Estimates for ideal, clean interfaces

Within ML-estimated r2SCAN+rVV10, tetragonal Pd<sub>4</sub>Se(001) on a cubic Laves phase YRh<sub>2</sub>(100) substrate is found to have an ideal work of separation of 4.47 J/m².